Machine-learning estimates, not calculations

Im3̄m Fe(111)/P6₃/mmc Os(0001)
functional: ML-estimated r²SCAN+rVV10
work of separation: 4.5 J/m²

P6̄m2 NbN(101̄0)/Pnma LaYO₃(100)
functional: ML-estimated r²SCAN+rVV10
remark: this method failed a lab check: work of separation
work of separation: 1.4 J/m²

Fm3̄m NdTe(100)/I4̄2d AgGaTe₂(110)
functional: ML-estimated r²SCAN+rVV10
remark: this method failed a lab check: work of separation
work of separation: 0.8 J/m²

Fm-3m HoS(100) on Fd-3m Ti2C(100)
functional: ML-estimated r²SCAN+rVV10
work of separation: 1.8 J/m²

Im3̄m V(110)/P3₁21 GaAsO₄(011̄2)
functional: ML-estimated r²SCAN+rVV10
remark: this method failed a lab check: work of separation
work of separation: 4 J/m²

P6₃/mmc Cr₂AlC(0001)/P6₃mc BeO(0001)B
functional: ML-estimated r²SCAN+rVV10
remark: this method failed a lab check: work of separation
work of separation: 2.5 J/m²

I4/mmm VNi₃(112)/Pm3̄m VTc(111)
functional: ML-estimated r²SCAN+rVV10
work of separation: 4.5 J/m²

Fm3̄m Ir₂P(110)/Pnma SnS(100)
functional: ML-estimated r²SCAN+rVV10
remark: this method failed a lab check: work of separation
work of separation: 1.3 J/m²

Pnma SrIn₂O₄(001)/R3̄m AgInO₂(011̄2)
functional: ML-estimated r²SCAN+rVV10
work of separation: 1.3 J/m²

P2₁/m NbSe₃(001)/P3̄m1 MgI₂(0001)
functional: ML-estimated r²SCAN+rVV10
remark: this method failed a lab check: work of separation
work of separation: 0.2 J/m²

Cmcm ZrGe₂(001)/I4/mmm Tb₂O₂Te(102)
functional: ML-estimated r²SCAN+rVV10
remark: this method failed a lab check: work of separation
work of separation: 1.2 J/m²

P4̄2₁c Pd₄Se(100)/Pnnm CuSe₂(010)
functional: ML-estimated r²SCAN+rVV10
work of separation: 2 J/m²